Estimates for ideal, clean interfaces

Calculations on I4/mcm Ta5Si3(110) grown on P4_2/mnm RuIn3(101) with ML-estimated r2SCAN+rVV10 (remark: this method failed a lab check: work of separation) yield an interface separation energy of 3.49 J/m2.

Calculations on Fm-3m Co2MnAl(111) grown on P6_3/mmc NiSb(10-10) with ML-estimated r2SCAN+rVV10 yield an interface separation energy of 2.87 J/m2.

With ML-estimated r2SCAN+rVV10, we obtain for Fm-3m RaF2(111) grown on I-42m Cu2HgGeS4(110) an interface separation energy of 1.09 J/m2.

With ML-estimated r2SCAN+rVV10, we obtain for I4/mmm MoSi2(110) on Pnma Cr3C2(001) an interface separation energy of 4.4 J/m2.

Calculations on Fm-3m Rb2O(100) grown on Immm Li2PdO2(001) with ML-estimated r2SCAN+rVV10 yield an interface separation energy of 0.36 J/m2.

Calculations on Cmcm Pd3Te2(110) grown on Fm-3m Al(100) with ML-estimated r2SCAN+rVV10 yield an interface separation energy of 2.74 J/m2.

Calculations on NiAl(110) on ZrSiO4(101) (zircon structure) with ML-estimated r2SCAN+rVV10 (remark: this method failed a lab check: a work of adhesion's change between two substrates) yield a work of interfacial separation per unit area of 1.14 J/m2.

With ML-estimated r2SCAN+rVV10, we obtain for P-6m2 WC(11-20) grown on Fm-3m Ag(111) an interface separation energy of 2.63 J/m2.

With ML-estimated r2SCAN+rVV10, we obtain for Im-3m Mo(100) on Fm-3m KBr(110) (remark: this method failed a lab check: work of separation) an interface separation energy of 0.6 J/m2.

Calculations on P4_2/mnm RuO2(110) grown on P4/mmm MnPt(001) with ML-estimated r2SCAN+rVV10 yield an interface separation energy of 3.71 J/m2.

Calculations on Cmcm ZrSi(001) grown on P6_3/mmc Ti2GaN(0001) with ML-estimated r2SCAN+rVV10 yield an interface separation energy of 3.93 J/m2.

Calculations on P63/mmc NiSb(10-11) on P4/nmm LaOCl(001) with ML-estimated r2SCAN+rVV10 (remark: this method failed a lab check: work of separation) yield an interface separation energy of 0.52 J/m2.

With ML-estimated r2SCAN+rVV10, we obtain for Pnma Nb2C(100) grown on Fd-3m HfMo2(110) an interface separation energy of 4.74 J/m2.

Calculations on P4/nmm CaHI(001) grown on F-43m InSb(100) with ML-estimated r2SCAN+rVV10 yield an interface separation energy of 0.18 J/m2.

Calculations on Fm-3m Cu(100) grown on Immm LiC(011) with ML-estimated r2SCAN+rVV10 (remark: this method failed a lab check: work of separation) yield an interface separation energy of 1.29 J/m2.

Calculations on Pm-3m Cu3Au(111) grown on P-3m1 TiS2(0001) with ML-estimated r2SCAN+rVV10 (remark: this method failed a lab check: work of separation) yield an interface separation energy of 1.2 J/m2.

With ML-estimated r2SCAN+rVV10, we obtain for Fm-3m NbN(100) grown on Fm-3m PtSn2(110) an interface separation energy of 1.4 J/m2.

Calculations on I4_1/amd Sn(100) grown on I4_1/amd Mo2N(101) with ML-estimated r2SCAN+rVV10 yield an interface separation energy of 3.24 J/m2.

Calculations on P63/mmc Tc(10-10) on F-43m GaP(100) with ML-estimated r2SCAN+rVV10 (remark: this method failed a lab check: work of separation) yield an interface separation energy of 3.33 J/m2.

Calculations on F-43m GaN(110) grown on R-3m TlSbTe2(0001) with ML-estimated r2SCAN+rVV10 yield an interface separation energy of 0.55 J/m2.

With ML-estimated r2SCAN+rVV10, we obtain for Pm-3m ZrRu(100) on Im-3m Nb(110) an interface separation energy of 5.1 J/m2.

Calculations on P2_12_12_1 As2O5(100) grown on P6_3/mmc WSe2(0001) with ML-estimated r2SCAN+rVV10 yield an interface separation energy of 0.51 J/m2.

With ML-estimated r2SCAN+rVV10, we obtain for Fm-3m SrO(100) grown on P6_3mc CdSe(11-20) an interface separation energy of 0.47 J/m2.

Calculations on F-43m GaAs(110) grown on P3_121 BeF2(10-11) with ML-estimated r2SCAN+rVV10 yield an interface separation energy of 0.32 J/m2.